Task: estimate the ML-r2SCAN+rVV10 with HSE06 band edges result for a ZnSe(110)/ZrS₃(001) junction.
Answer: valence offset (film less substrate) 0.61 eV